Surrogate-model predictions for materials that may not exist (not calculations)

We ran ML-r²SCAN on a-B18Ni67Y15 (remark: a learned potential made the glass) and found that its formation energy is -0.2 eV per atom.

When melt-quenched amorphous SnO2-In2O3-Ga2O3-HfO2 (13.2 mol% In2O3, 13.2 mol% HfO2 and 6.6 mol% Ga2O3, balance SnO2) is calculated with ML-r²SCAN+rVV10 (remark: a learned potential made the glass), the formation energy is -2.0 eV per atom.

When amorphous W46Ba36Si18 oxide is calculated with ML-r²SCAN+rVV10 (remark: a learned potential made the glass), the formation energy is -2.8 eV per atom.

We ran ML-r²SCAN+rVV10 on melt-quenched amorphous Ga0.86Sn0.07In0.05W0.02O1.565 (remark: a learned potential made the glass) and found that its formation energy is -2.0 eV per atom.

We ran ML-r²SCAN+rVV10 on melt-quenched amorphous Si0.85Ca0.15OxNy (N/(N+O) = 0.08) (remark: a learned potential made the glass) and found that its formation energy is -2.8 eV per atom.

We ran ML-r²SCAN+rVV10 on melt-quenched amorphous Al2O3-HfO2-SiO2-La2O3 (29.9 mol% Al2O3, 25.9 mol% SiO2 and 6.1 mol% La2O3, balance HfO2) (remark: a learned potential made the glass) and found that its formation energy is -3.4 eV per atom.

We ran ML-r²SCAN+rVV10 on melt-quenched amorphous B42N58 (3.486 g/cm3) (remark: a learned potential made the glass) and found that its formation energy is -0.8 eV per atom.

When melt-quenched amorphous As31Se22Te47 is calculated with ML-r²SCAN+rVV10 (remark: a learned potential made the glass), the formation energy is 0.1 eV per atom.

When melt-quenched amorphous Ge21Sb25Se31Te23 is calculated with ML-r²SCAN+rVV10 (remark: a learned potential made the glass), the formation energy is -0.1 eV per atom.

When amorphous Al35Lu56O9 at 2.133 g/cm³ is calculated with ML-r²SCAN+rVV10 (remark: a learned potential made the glass), the formation energy is -0.7 eV per atom.

We ran ML-r²SCAN+rVV10 on melt-quenched amorphous Lu2O3-SiO2-Nb2O5 (27.6 mol% SiO2 and 10.3 mol% Nb2O5, balance Lu2O3) (remark: a learned potential made the glass) and found that its formation energy is -3.5 eV per atom.

When a-Co27Fe52Hf10Ta11 is calculated with ML-r²SCAN (remark: a learned potential made the glass), the formation energy is 0.0 eV per atom.

We ran ML-r²SCAN+rVV10 on melt-quenched amorphous Ta2O5-B2O3-PbO-In2O3 (25.5 mol% B2O3, 18.2 mol% PbO and 7.3 mol% In2O3, balance Ta2O5) (remark: a learned potential made the glass) and found that its formation energy is -2.7 eV per atom.

When melt-quenched amorphous P8Se70Te22 is calculated with ML-r²SCAN+rVV10 (remark: a learned potential made the glass), the formation energy is 0.1 eV per atom.

We ran ML-r²SCAN+rVV10 on melt-quenched amorphous Al2O3-Ga2O3-SiO2 (33.3 mol% SiO2 and 19.2 mol% Ga2O3, balance Al2O3) (remark: a learned potential made the glass) and found that its formation energy is -2.9 eV per atom.

When a-Hf5P37Ta58 is calculated with ML-r²SCAN (remark: a learned potential made the glass), the formation energy is -0.5 eV per atom.

We ran ML-r²SCAN+rVV10 on melt-quenched amorphous As42Si29Te29 (remark: a learned potential made the glass) and found that its formation energy is 0.1 eV per atom.

When melt-quenched amorphous Zn0.56Ga0.3In0.14O1.22 is calculated with ML-r²SCAN+rVV10 (remark: a learned potential made the glass), the formation energy is -1.7 eV per atom.

When melt-quenched amorphous TeO2-GeO2-Nb2O5-Al2O3 (17.7 mol% GeO2, 7.2 mol% Nb2O5 and 3.3 mol% Al2O3, balance TeO2) is calculated with ML-r²SCAN+rVV10 (remark: a learned potential made the glass), the formation energy is -1.5 eV per atom.

When amorphous Si80Al20 oxynitride with 23% N is calculated with ML-r²SCAN+rVV10 (remark: a learned potential made the glass), the formation energy is -2.5 eV per atom.

When melt-quenched amorphous Al2O3-Y2O3-SiO2-HfO2 (26.6 mol% SiO2, 25 mol% Y2O3 and 17.2 mol% HfO2, balance Al2O3) is calculated with ML-r²SCAN+rVV10 (remark: a learned potential made the glass), the formation energy is -3.5 eV per atom.

We ran ML-r²SCAN+rVV10 on amorphous Sb35Se9S56 (remark: a learned potential made the glass) and found that its formation energy is -0.2 eV per atom.

When melt-quenched amorphous Ag22Sn14Te64 is calculated with ML-r²SCAN+rVV10 (remark: a learned potential made the glass), the formation energy is 0.0 eV per atom.

When melt-quenched amorphous Bi2O3-PbO (41.8 mol% Bi2O3, balance PbO) is calculated with ML-r²SCAN+rVV10 (remark: a learned potential made the glass), the formation energy is -1.2 eV per atom.

When melt-quenched amorphous Al0.55Si0.24Y0.21OxNy (N/(N+O) = 0.47) is calculated with ML-r²SCAN+rVV10 (remark: a learned potential made the glass), the formation energy is -2.4 eV per atom.

When melt-quenched amorphous Ti0.52Sc0.48OxNy (N/(N+O) = 0.5) is calculated with ML-r²SCAN+rVV10 (remark: a learned potential made the glass), the formation energy is -2.6 eV per atom.

We ran ML-r²SCAN+rVV10 on melt-quenched amorphous In2O3-MgO-SiO2-SnO2 (28 mol% SiO2, 22 mol% In2O3 and 20.7 mol% SnO2, balance MgO) (remark: a learned potential made the glass) and found that its formation energy is -2.3 eV per atom.

We ran ML-r²SCAN+rVV10 on melt-quenched amorphous TeO2-Bi2O3-HfO2-SiO2 (15.6 mol% Bi2O3, 6.9 mol% HfO2 and 4.6 mol% SiO2, balance TeO2) (remark: a learned potential made the glass) and found that its formation energy is -1.4 eV per atom.

When melt-quenched amorphous Si0.61Ti0.39OxNy (N/(N+O) = 0.52) is calculated with ML-r²SCAN+rVV10 (remark: a learned potential made the glass), the formation energy is -2.1 eV per atom.

We ran ML-r²SCAN+rVV10 on melt-quenched amorphous B11H9Zr80 (2.803 g/cm3) (remark: a learned potential made the glass) and found that its formation energy is 0.1 eV per atom.

We ran ML-r²SCAN+rVV10 on melt-quenched amorphous SiO2/La2O3/TiO2-doped ZrO2 (9.7 mol% SiO2, 8.1 mol% La2O3 and 6.5 mol% TiO2) (remark: a learned potential made the glass) and found that its formation energy is -3.6 eV per atom.

When amorphous Ge85Fe15 oxide is calculated with ML-r²SCAN+rVV10 (remark: a learned potential made the glass), the formation energy is -1.8 eV per atom.